Estimates, from a fitted model

# ML-estimated lattice parameter a [Å]; ML-estimated formation enthalpy [eV atom⁻¹]; ML-estimated room-temperature thermal conductivity [W/(cm K)]
Pt4Pr3 [R-3, No. 148], 12.54, -1.11, 0.073
Ir0.57Fe1.43O3 [R-3, No. 148], 5.811, -1.43, 0.079
SrGe2As2 [R3m], 4.406, -0.55, 0.028
Rb3InSi2O7 [P63/mcm], 8.42, -2.58, 0.018
CrSiRh2 [I4/mmm, No. 139], 4.623, -0.59, 0.15
Sr9Ni7Si21 [R-3c], 5.248, -0.49, 0.18
NiFeCs2C6O6 [Fm-3m, No. 225], 9.40, -0.98, 0.020
CsF11Ge2Sr [I41/a], 9.09, -3.11, 0.012
AuNb3N [Pm-3m, No. 221], 4.090, -0.62, 0.14
Lu2Ge2Al4Co [I4/mmm, No. 139], 4.063, -0.66, 0.21
NaMo2As3O12 [R-3c], 8.88, -1.70, 0.020
ZrMg3N [Pm-3m, No. 221], 4.309, -0.63, 0.15
NFe2Co [Fm-3m, No. 225], 4.242, -0.11, 0.19
Ca3BAsS3 [P6_3/mmc, No. 194], 6.221, -1.59, 0.023
Sr3Sc2O5Fe2P2 [I4/mmm, No. 139], 3.886, -2.55, 0.028
Ba0.88Nd0.056Y0.024TiO3 [Pm-3m, No. 221], 4.035, -3.46, 0.035
CdIn4Ir [F-43m], 8.56, -0.20, 0.18
Zn2H8Se3N2O12 [P2_13, No. 198], 9.29, -0.98, 0.010
W2Rb3Cl9 [P6_3/mmc, No. 194], 7.55, -1.61, 0.011
EuCa2SbS6 [Fm-3m, No. 225], 9.70, -1.57, 0.011
YMn6Sn5.7Ga0.3 [P6/mmm], 5.510, -0.22, 0.065
Ru4Cd17Ca2 [I-42m, No. 121], 9.34, -0.09, 0.14
ordered TiGe0.5Si0.5 [P6_3/mmc, No. 194], 4.433, -0.70, 0.18
CsYF6 [R-3], 7.46, -3.12, 0.013